A fitted model's guesses for materials that may not exist (not simulated directly):

Cu2As (P4/nmm), (100) surface by ML-DFT-r2SCAN => surface formation energy 0.78 J/m^2
Fe3O3N (P63/m), (10-11) surface by ML-DFT-r2SCAN => surface formation energy 1.03 J/m^2
Y$_2$InGa$_3$O$_9$(21$\bar{3}$0) slab (P6$_3$cm) by ML-DFT-r2SCAN => surface formation energy 1.12 J/m^2
ScWO4 (P2/c), (010) surface by ML-r²SCAN+U => surface formation energy 0.96 J/m^2
CuSbS$_3$(010) slab (P2$_1$/c) by ML-r²SCAN+rVV10 => surface formation energy 0.27 J/m^2
Mn3Co2Zn3 (P-62m), (30-31) surface by ML-DFT-r2SCAN => surface formation energy 1.66 J/m^2
Cu2CdIn2S5 (Cm), (71-2) surface by ML-DFT-r2SCAN => surface formation energy 0.52 J/m^2
LiMgInF$_6$(100) slab (P4$_2$nm) by ML-r²SCAN+rVV10 => surface formation energy 0.81 J/m^2